Rough figures, taken from calculations and perturbed at random

HfZrO4 (space group Pc), B interstitial in charge state +3, ordered ferroelectric by approximate r2SCAN -> migration enthalpy (along [1 0 0]) 1.04 eV